Values estimated by a neural network for real and hypothetical materials (not simulated directly)

formula & symmetry & method & permittivity at 633 nm (ε1) \\
\hline
PtRhGa2 & P6/mmm & ML-r²SCAN & 0 \\